{"formula": "WGeSe4", "sg": "P-6m2", "xc": "ML-r2SCAN+rVV10", "Poisson ratio": 0.230}